Machine-learning estimates, not calculations

Fm-3m Cu(110) on Fm-3m SnTe(100)
functional: surrogate r2SCAN+rVV10
remark: this method failed a lab check: work of separation
work of separation: 1.66 J m-2

Nb₃B₄(001)/Hf₅Si₃(10-10) interface
functional: surrogate r2SCAN+rVV10
work of separation: 4.51 J m-2